Rough figures, taken from calculations and perturbed at random

Crystal & Symmetry & Case & Functional & Remark & Result \\
\hline
CoSi2 & - & Mg_Co + V_Co complex, fluorite-type & approximate r2SCAN & - & migration energy (in all three dimensions) 2.64 eV \\
fcc Ag & - & Cu on Ag moving with a neighbouring V_Ag & approximate r2SCAN & - & kinetic barrier to long-range diffusion (in all three dimensions) 0.64 eV \\
YF3 & Pnma & interstitially diffusing Br with charge +1, orthorhombic & approximate r2SCAN & - & migration energy (along [0 1 0]) 1.25 eV \\
ZrO2 & P21/c & Mg migration by the vacancy mechanism, monoclinic, on Zr's site, paired with a vacancy of Zr, charge -6 & approximate r2SCAN & The guest and the vacancy have formal charges of one sign, so they may repel, and be kept together only by the definition & rate-limiting migration barrier (along [0 0 1]) 1.85 eV \\
LiTaO3 & R3c & Au migration by the interstitial mechanism, rhombohedral, charge +3 & approximate r2SCAN & - & migration enthalpy (in all three dimensions) 2.49 eV \\
TaN & P-6m2 & Al on the Ta site paired with a Ta vacancy, WC-type & approximate r2SCAN & 2 of the search's elastic bands or relaxations gave no result, which could hide a lower path & kinetic barrier to long-range diffusion (within the (0 0 1) plane) 3.69 eV \\
ZnO & - & S(i), q = +2, wurtzite & approximate HSE06 & - & migration barrier (within the (0 0 1) plane) 1.45 eV \\
cubic BN & - & In in interstitial configuration [+1] & approximate r2SCAN & - & migration enthalpy (in all three dimensions) 6.64 eV \\